Values estimated by a neural network for known or invented materials

[ML-r²SCAN+rVV10 with HSE06 band edges] monoclinic Ir₄Si₅(10-1)/hexagonal thallium indium disulfide (0001) interface (remark: this method failed a lab check): E_c − E_F at the interface = 0.0 eV
[ML-r2SCAN] orthorhombic B₃NbZr [#63]: bulk modulus B = 255 GPa
[ML-r²SCAN+rVV10] Sb [R-3m], dilute Co solute: solution enthalpy referenced to the pure solute element = 1.6 eV
[ML-rev-vdW-DF2] rhombohedral HfIS [#166]: enthalpy of formation = -1.3 eV atom⁻¹
[ML-HSE06+SOC] junction between CdₓMg₁₋ₓTe (x = 0.375) and CdₓMg₁₋ₓTe (x = 0.3125) on a (001) MgTe substrate (remark: this method failed a lab check): barrier height for electrons going from Cd₀.₃₇₅Mg₀.₆₂₅Te to Cd₀.₃₁₂₅Mg₀.₆₈₇₅Te = 0.1 eV
[ML-r2SCAN] Sn in Ag at 900 K: Gibbs free energy of grain boundary segregation = -0.1 eV
[ML-r2SCAN] monoclinic Ag₂IrY₈ [#12]: estimated bandgap energy = 0.0 eV
[ML-r²SCAN+rVV10] single-layer tin diselenide/osmium(10-10) interface: ideal work of separation (unrelaxed) = 5.8 J m⁻²
[ML-HSE06] LiSbAt4 [C2/m]: high-frequency relative permittivity = 8
[ML-r²SCAN+rVV10] amorphous GaSnHfOx (Ga:Sn:Hf = 60:25:15) (remark: a learned potential made the glass): modulus of elasticity in tension = 129 GPa
[ML-r²SCAN+rVV10] hexagonal InGaO₃(11-20)/cubic beryllium selenide (110), fit 2 (remark: this method failed a lab check): work of interfacial separation = 1.3 J m⁻²
[ML-r²SCAN0] triclinic Cs₃O₅Re [#2]: ε_s = 8
[ML-HSE06] rhombohedral CsKO₄Y₂ [#160] (remark: without LO-TO splitting): maximum zone-center phonon frequency (no LO-TO splitting) = 534 cm-1
[ML-r²SCAN+rVV10] amorphous SnWGeOx (Sn:W:Ge = 46:29:25) (remark: a learned potential made the glass): modulus of elasticity in tension = 69 GPa
[ML-r²SCAN+rVV10 with HSE06 band edges] single-layer bismuth selenide/cobalt disilicide (110) interface (remark: this method failed a lab check): E_c − E_F at the interface = -0.6 eV
[ML-r2SCAN] tetragonal GaNbO₆W [#113], (201) slab: IP = 5.3 eV